Surrogate-model predictions

Formula; Space group; Case; Functional; Remark; Result
monoclinic HfO2; -; W substituting for Hf directly beside interstitial Na; ML-estimated HSE06; shallow levels aren't counted; transition level above valence band (-2/-3) 5.55 eV
α-quartz GeO2; P3121; Fe on Ge's site next to interstitial vanadium (V, which isn't a vacancy); estimated HSE06; shallow levels aren't counted; charge-state transition level (0/-) referenced to the VBM 5.13 eV